Estimates, from a fitted model

Eu2MgCdSnP4 has an ML-estimated band gap of approximately 0.79 eV. Tl4Hg9Cu3Se17 has an ML-estimated band gap of approximately 0.52 eV. Be3P2 has an ML-estimated band gap of approximately 1.35 eV. K2RbIn0.5Bi0.5Cl6 has an ML-estimated band gap of approximately 3.55 eV.